Surrogate-model predictions

monoclinic HfO2 in P21/c, As on O's site next to a vacancy of Hf | ML-estimated HSE06 (remark: shallow levels aren't counted) | (-1/+1) defect level below the bottom of the conduction band: 2.86 eV
4H-CSi, yttrium–vacancy pair moving on the silicon sublattice, q = -1 | estimated r2SCAN | migration barrier: 4.49 eV